Machine-learning estimates, not calculations

surrogate r²SCAN+rVV10 run on Ti3InN(110) grown on CuInSe2(101) (remark: this method failed a lab check: work of separation) finished: work of separation (WoS) = 3.16 J m-2